Machine-learning estimates, not calculations

According to ML-predicted r2SCAN+rVV10, the rhombohedral SrSn₂As₂(0001)/monoclinic InTaO₄(010) interface (remark: this method failed a lab check: work of separation) has a W_sep of 0.54 J m⁻².
At the ML-predicted r2SCAN+rVV10 level, CuAu(101) on WO3(010) (monoclinic tungsten trioxide structure) (remark: this method failed a lab check: a work of adhesion's change between two substrates) shows a W_sep of 0.47 J m⁻².
At the ML-predicted r2SCAN+rVV10 level, I41md NbAs(001) on Im-3m V(100) shows a W_sep of 4.74 J m⁻².
At the ML-predicted r2SCAN+rVV10 level, Sr(111) on GeO₂(100) (rutile type) (remark: this method failed a lab check: a work of adhesion's change between two substrates) shows a W_sep of 2.35 J m⁻².
According to ML-predicted r2SCAN+rVV10, Pm-3m ThTe(100) on P63/mmc Cr2AlC(0001) has a W_sep of 3.9 J m⁻².
According to ML-predicted r2SCAN+rVV10, the cubic ZrIr₃(100)/tetragonal BaWO₄(001) interface (remark: this method failed a lab check: work of separation) has a W_sep of 1.68 J m⁻².
At the ML-predicted r2SCAN+rVV10 level, Pnma SrCaGe(001) on P4/nmm SrHCl(001) shows a W_sep of 0.33 J m⁻².
At the ML-predicted r2SCAN+rVV10 level, Pm-3m HoTl(110) on Ia-3 Y2O3(110) (remark: this method failed a lab check: work of separation) shows a W_sep of 1.96 J m⁻².
According to ML-predicted r2SCAN+rVV10, Ti(0001) on monazite-structured LaPO₄(010) (remark: this method failed a lab check: a work of adhesion's change between two substrates) has a W_sep of 1.23 J m⁻².
At the ML-predicted r2SCAN+rVV10 level, the trigonal TiSe₂(0001)/tetragonal NiF₂(100) interface (remark: this method failed a lab check: work of separation) shows a W_sep of 0.3 J m⁻².
According to ML-predicted r2SCAN+rVV10, the hexagonal Y₅Si₃(0001)/hexagonal Li₃P(10-10) interface (remark: this method failed a lab check: work of separation) has a W_sep of 1.4 J m⁻².
According to ML-predicted r2SCAN+rVV10, the cubic AlAs(100)/cubic MgAl₂O₄(100) interface has a W_sep of 2.96 J m⁻².
At the ML-predicted r2SCAN+rVV10 level, the cubic LaMg(110)/tetragonal NbIr(101) interface shows a W_sep of 2.91 J m⁻².
At the ML-predicted r2SCAN+rVV10 level, the orthorhombic Li₂PdO₂(011)/orthorhombic InGaN₂(010) [wurtzite (10-10)] interface shows a W_sep of 1.06 J m⁻².
At the ML-predicted r2SCAN+rVV10 level, Ccce AuSn4(010) on Cmcm Nb2B3(010) shows a W_sep of 2.56 J m⁻².
According to ML-predicted r2SCAN+rVV10, Pnma YScO3(001) on P-3m1 Sm2O2S(01-11) has a W_sep of 1.36 J m⁻².
At the ML-predicted r2SCAN+rVV10 level, the tetragonal La₂BiO₂(103)/orthorhombic RuSb₂(010) interface (remark: this method failed a lab check: work of separation) shows a W_sep of 0.8 J m⁻².
According to ML-predicted r2SCAN+rVV10, V(110) on fluorite-structured BaF₂(110) (remark: this method failed a lab check: a work of adhesion's change between two substrates) has a W_sep of 0.69 J m⁻².
At the ML-predicted r2SCAN+rVV10 level, the cubic NbRuSb(100)/tetragonal Ca₄P₂O(001) interface shows a W_sep of 1.7 J m⁻².
At the ML-predicted r2SCAN+rVV10 level, CuPd(110) on δ-MoN-structured MoN(10−10) (remark: this method has passed no lab check, and failed one on pairs that react) shows a W_sep of 2.52 J m⁻².
At the ML-predicted r2SCAN+rVV10 level, the cubic LaH₂(111)/tetragonal Nb₃B₂(111) interface shows a W_sep of 2.42 J m⁻².
According to ML-predicted r2SCAN+rVV10, Pbam PbZrO3(001) on Fd-3m ZnFe2O4(100) has a W_sep of 2.02 J m⁻².
At the ML-predicted r2SCAN+rVV10 level, the orthorhombic NiGe(001)/orthorhombic Ca₂Sn(100) interface (remark: this method failed a lab check: work of separation) shows a W_sep of 1.52 J m⁻².
According to ML-predicted r2SCAN+rVV10, Fd-3m Ti2C(100) on Pbcn Rh2S3(100) (remark: this method failed a lab check: work of separation) has a W_sep of 3.48 J m⁻².